Exercise 4. Use the fact that the ML-estimated bulk modulus of Pr0.3Tm0.7 is 27 gigapascals.
Exercise 4. Use the fact that the ML-estimated bulk modulus of Te3MoAs4 is 51 gigapascals.
Exercise 4. Use the fact that the ML-estimated bulk modulus of ErBr0.45Cl2.55O12 is 31 gigapascals.
Exercise 4. Use the fact that the ML-estimated bulk modulus of Fe2Co0.6Pd0.4C4 is 210 gigapascals.